Machine-learning estimates, not calculations

With ML-HSE06, we obtain for substitutional W on the Hf site directly beside a single I atom replacing O in monoclinic HfO2 (remark: shallow levels aren't counted) a 0/-2 ionization level above the VBM of 4.95 eV.
With ML-HSE06, we obtain for a nearest-neighbor pair of a nitrogen atom at an interstitial site and an extra, interstitial chlorine atom in cubic In2O3 (remark: shallow levels aren't counted) a transition level for +3/+2 relative to the VBM of 0.73 eV.
Calculations on the nearest-neighbour configuration of B occupying one Ga site and the W_Ga substitutional defect in zinc-blende GaAs with ML-estimated HSE06 (remark: shallow levels aren't counted) yield a ε(+1/0) referenced to the valence band edge of 1 eV.
With ML-HSE06, we obtain for Cd on the Zr site next to Mo replacing a Zr atom in monoclinic ZrO2 in P21/c a binding energy of the pair in charge state -2 of 0.17 eV.
Calculations on the Si_Sn substitutional defect with substitutional Sr on the Sn site as its nearest neighbour in rutile SnO2 with estimated HSE06 (remark: shallow levels aren't counted) yield a transition level above valence band (+1/0) of 0.58 eV.
Calculations on the 1NN complex of Mn at a site normally held by Al with Mn substituting for Al in w-AlN with estimated HSE06 yield an association energy for Mn_Al(-1) + Mn_Al(0) → Mn_Al–Mn_Al(-1) of 0.44 eV.
Calculations on a Ni atom at an interstitial site beside Ta substituting for Ga in β-Ga2O3 with surrogate HSE06 yield a binding energy (positive if they attract) (between neutral defects) of 0.34 eV.
Calculations on a C_Al substitution paired with Li at an Al site in α-Al2O3 with ML-HSE06 yield a binding energy (positive if they attract) (C_Al(+1) + Li_Al(0) → C_Al–Li_Al(+1)) of 1.66 eV.
Calculations on zirconium substituting for indium next to a carbon atom at an interstitial site in zinc-blende InP in F-43m with ML-HSE06 (remark: shallow levels aren't counted) yield a transition level above valence band (+2/+1) of 0.18 eV.
Calculations on Ta on the Hf sublattice next to a single Ga atom replacing O in Hf0.5Zr0.5O2 in hafnia's polar orthorhombic form, with Hf and Zr in alternate (001) planes with ML-HSE06 yield an energy gain upon Ga_O(-1) + Ta_Hf(+1) → Ga_O–Ta_Hf(0) of 0.98 eV.
Calculations on interstitial vanadium next to interstitial oxygen in beta-silicon nitride with ML-predicted HSE06 hybrid DFT (remark: shallow levels aren't counted) yield a (2+/+) level relative to the valence band maximum of 0.92 eV.
With ML-estimated HSE06, we obtain for a Li_Si substitution paired with substitutional S on the O sublattice in α-quartz SiO2 (remark: shallow levels aren't counted) a +3/+2 ionization level above the VBM of 0.79 eV.
With estimated HSE06, we obtain for Ag substituting for C paired with a Si_C substitution in 4H-SiC (remark: shallow levels aren't counted) a thermodynamic charge transition level (+3/+2) from the valence band of 0.28 eV.
With estimated HSE06, we obtain for a Ge_C substitution next to Re substituting for C in C in Fd-3m (remark: shallow levels aren't counted) a +3/+2 level relative to the VBM of 1.17 eV.
Calculations on interstitial Be, q = +2 in cubic BN with surrogate r2SCAN yield a migration enthalpy of 1.46 eV.
Calculations on a nearest-neighbor pair of a Ta_Ce substitution and In replacing a Ce atom in fluorite CeO2 with surrogate HSE06 yield a binding energy (positive if they attract) (In_Ce(+1) + Ta_Ce(+1) → In_Ce–Ta_Ce(+2)) of 0.44 eV.